Estimated by a model fitted to DFT

Q: What does ML-HSE06 give for a complex of substitutional zinc on the boron sublattice and zirconium in place of one boron atom in BN [F-43m]?
A: The complex binding energy for total charge -1 is 0.28 eV.

Q: What does ML-HSE06 give for As on N's site next to Hf on Ga's site in wurtzite GaN [P63mc]?
A: The binding energy of the pair in charge state +1 is -0.17 eV.